# Output of a DFT surrogate for known or invented materials

[ML-r2SCAN+rVV10] Al3Sc(111) on TiSi2(001) (C54 structure): interface spacing = 2.22 Å
[ML-r2SCAN+rVV10] Rh(001) on top of VC(001) (rock salt structure): interface spacing = 1.66 Å
[ML-r2SCAN+rVV10] Pb(001) on top of C(110) (diamond structure): interface spacing = 2.03 Å
[ML-r2SCAN+rVV10] Sn(100) on top of PtSi(111) (MnP structure): interface spacing = 1.95 Å
[ML-r2SCAN+rVV10] CuAu(101) on top of ZrC(110) (rock salt structure): interface spacing = 2.04 Å
[ML-r2SCAN+rVV10] Pd(001) on top of Mo₂N(001) (anti-anatase structure): interface spacing = 2.14 Å
[ML-r2SCAN+rVV10] Ir(001) on top of Al-terminated Ti₂AlC(0001) (211 MAX structure): interface spacing = 1.86 Å
[ML-r2SCAN+rVV10] Na(110) on top of YPO₄(100) (zircon structure): interface spacing = 1.82 Å
[ML-r2SCAN+rVV10] Cu3Au(111) on Sr2TiO4(001) (K2NiF4 structure): interface spacing = 2.54 Å
[ML-r2SCAN+rVV10] Mg(0001) on top of Nb₂O₅(110) (B-type pentoxide structure): interface spacing = 1.29 Å
[ML-r2SCAN+rVV10] Pt(111) on Mo2N(100) (anti-anatase structure): interface spacing = 2.24 Å
[ML-r2SCAN+rVV10] Cd(0001) on top of NbC(001) (rock salt structure): interface spacing = 2.79 Å
[ML-r2SCAN+rVV10] Pt(111) on top of Ti-terminated Ti₃SiC₂(0001) (312 MAX structure): interface spacing = 2.15 Å
[ML-r2SCAN+rVV10] TiAl(101) on top of GeO₂(110) (rutile structure): interface spacing = 1.40 Å
[ML-r2SCAN+rVV10] Pb(111) on top of TaN(112̄0) (ε-TaN structure): interface spacing = 2.60 Å
[ML-r2SCAN+rVV10] Tl(0001) on Mo2C(110) (ζ-Fe2N structure): interface spacing = 1.96 Å